Estimates for ideal, clean interfaces

Compound, Method, Remark, W_sep [J m⁻²]
Cmcm NbB(111) on Cmcm TiSi2(010), ML-predicted r2SCAN+rVV10, -, 4.45
cubic Au(111) on top of cubic Ti3AlC(100), ML-predicted r2SCAN+rVV10, -, 3.15
hexagonal Er(10-10) on top of trigonal Ba3MgNb2O9(01-11), ML-predicted r2SCAN+rVV10, this method failed a lab check: work of separation, 2.72
Cm AlGa3N4(010) [wurtzite (11-20)] on Pnma Sr2Sn(100), ML-predicted r2SCAN+rVV10, -, 1.22
cubic BaSnO3(110) on top of cubic CsCl(110), ML-predicted r2SCAN+rVV10, -, 0.78
orthorhombic RuAs2(010) on top of trigonal SrSb2O6(11-20), ML-predicted r2SCAN+rVV10, -, 1.86
Fe(110) on top of polar orthorhombic hafnia-structured ZrO2(210), ML-predicted r2SCAN+rVV10, this method failed a lab check: a work of adhesion's change between two substrates, 1.41
Pm-3m MgAu(100) on Pm-3m BaMoO3(100), ML-predicted r2SCAN+rVV10, -, 1.78
cubic LaZn(100) on top of tetragonal TiAl3(001), ML-predicted r2SCAN+rVV10, -, 3.05
R-3m B13C2(01-12) on Fm-3m K2O(110), ML-predicted r2SCAN+rVV10, this method failed a lab check: work of separation, 1.48
Cd(0001) on BaO-ended BaZrO3(001) (cubic perovskite structure), ML-predicted r2SCAN+rVV10, this method failed a lab check: a work of adhesion's change between two substrates, 0.63
hexagonal VB2(10-12) on top of cubic Cs(110), ML-predicted r2SCAN+rVV10, -, 1.1
cubic HoTl(110) on top of orthorhombic Gd3GaO6(110), ML-predicted r2SCAN+rVV10, this method failed a lab check: work of separation, 1.72
Pm-3m MgPd(111) on I4/mmm Pt2Si(100), ML-predicted r2SCAN+rVV10, -, 3.13
cubic Cu(100) on top of cubic Cs2TeCl6(110), ML-predicted r2SCAN+rVV10, this method failed a lab check: work of separation, 0.38
cubic Au(111) on top of orthorhombic W2C(010), ML-predicted r2SCAN+rVV10, -, 3.32
hexagonal Ti(0001) on top of cubic Ac(110), ML-predicted r2SCAN+rVV10, -, 2.33
Fm-3m La(100) on Pm-3m ErMg(100), ML-predicted r2SCAN+rVV10, -, 2.04
cubic Mo(111) on top of cubic Ni3Si(111), ML-predicted r2SCAN+rVV10, -, 4.08
Rh(001) on top of HfSiO4(100), ML-predicted r2SCAN+rVV10, this method failed a lab check: a work of adhesion's change between two substrates, 1.25
tetragonal Mo2N(001) on top of cubic TiCoSb(100), ML-predicted r2SCAN+rVV10, this method failed a lab check: work of separation, 2.93
cubic LuIr2(110) on top of orthorhombic Sr2GeSe4(010), ML-predicted r2SCAN+rVV10, this method failed a lab check: work of separation, 1.8
cubic Li2Te(111) on top of rhombohedral Bi2Se3(0001), ML-predicted r2SCAN+rVV10, -, 0.25
tetragonal In(110) on top of orthorhombic Gd3NbO7(010), ML-predicted r2SCAN+rVV10, this method failed a lab check: work of separation, 0.76
cubic CeO2(110) on top of orthorhombic AlInN2(100) [wurtzite (11-20)], ML-predicted r2SCAN+rVV10, -, 1.55
P63/mmc Ti2InN(0001) on Pn-3m SiC2N4(111), ML-predicted r2SCAN+rVV10, this method failed a lab check: work of separation, 2.44
rhombohedral Sr3V2O8(01-12) on top of cubic ZrO2(111), ML-predicted r2SCAN+rVV10, -, 0.93
Fm-3m HoS(100) on Pnma MoO3(100), ML-predicted r2SCAN+rVV10, this method failed a lab check: work of separation, 1.84
Im-3m Ta(110) on P-1 CaGe2O5(010), ML-predicted r2SCAN+rVV10, this method failed a lab check: work of separation, 2.57
hexagonal K3Sb(0001) on top of cubic MgTe2(100), ML-predicted r2SCAN+rVV10, -, 0.66
cubic MgAu(111) on top of tetragonal In(001), ML-predicted r2SCAN+rVV10, -, 1.59
rhombohedral Ti5Al2C3(0001) on top of orthorhombic Cu3Sn(021), ML-predicted r2SCAN+rVV10, -, 3.49